Estimates, from a fitted model

# ML-estimated formation enthalpy [eV/atom]; ML-estimated modulus of compression [GPa]
LiCaZn3As3: -0.67 57
Gd3Si2: -0.8 65
SrTaO2 (No. 166): -2.4 167
MnBi3: -0.04 38.8
Mn7GeO12: -2.0 174
TeI2: -0.09 13.0
Li3IO: -1.8 41.3
Mo18O49: -1.9 42.0